# Values estimated by a neural network for real and hypothetical materials

formula; space group; system; theory; result
tetragonal silver tetrachloropalladate(II); P4/ncc; (112) face, from the bulk band edges; ML-r2SCAN; ionization energy 6.46 eV
tetragonal Mn₂TiC; P4/nmm; (110) face; ML-r2SCAN; workfunction 4.27 eV